formula & space group & theory & estimated band gap [eV] \\
\hline
potassium hexahydroxyplumbate & R$\bar{3}$ & ML-HSE06 & 3.89 \\
Ca$_{20}$Mg$_7$Zn$_6$Ni$_{12}$Ir$_3$ & P$\bar{3}$ & ML-HSE06 & 0.00 \\
MgSn$_2$ & Pnnm & ML-HSE06 & 0.00 \\
Ga$_4$GeO$_8$ & C2/m & ML-GW (G0W0@r2SCAN) & 5.06 \\
Cd(C4H6N8)(N3)2 & P-1 & ML-HSE06 & 4.55 \\
La$_3$Ag$_9$SO$_{18}$ & P4$_2$/mnm & ML-HSE06 & 0.16 \\
Mg3CdO3S & R3m & ML-HSE06+D3 & 2.81 \\
Ba$_{20}$O$_8$(AsO$_3$)$_5$(AsO$_4$)$_3$ & P1 & ML-HSEsol & 3.19 \\
Y$_2$NiSiO$_6$ & I$\bar{4}$2d & ML-HSE06 & 4.76 \\
K$_3$TeO$_4$(OH)$_2$·2H$_2$O & P2$_1$/c & ML-HSE06 & 4.63 \\
Hg$_3$CrS$_6$ & P$\bar{1}$ & ML-HSE06 & 0.91 \\
LiZnCoF$_6$ & P4$_2$nm & ML-HSE06 & 3.98 \\
Fr$_2$AgScBr$_6$ & Fm$\bar{3}$m & ML-HSE06 & 4.06 \\
ZnScO & P4/nmm & ML-HSE06 & 0.00 \\
Y2SbO5 & P21/m & ML-HSE06 & 2.77 \\
As2Te2O9 & Cc & ML-HSE06 & 4.61 \\
AgBi$_5$TeP$_6$Se$_{19}$ & I4/mmm & ML-HSE06 & 1.23 \\
strontium hexaluminate & P6$_3$/mmc & ML-HSE06 & 6.49 \\
Zr$_4$N$_3$S & P6$_3$/mmc & ML-HSE06 & 0.00 \\
cesium tetrabromothallate & P2$_1$2$_1$2$_1$ & ML-HSE06 & 2.78 \\
RaSrLa$_4$O$_8$ & Pmc2$_1$ & ML-PBE0 & 5.35 \\
Tl4TiO4 & Pnma & ML-HSE06 & 2.43 \\
Sc$_{10}$Si$_3$Ge$_2$Se$_{25}$ & P$\bar{1}$ & ML-HSE06 & 1.83 \\
KBa$_2$Ti$_5$NbAl$_4$O$_{21}$ & P$\bar{1}$ & ML-HSE06 & 5.06 \\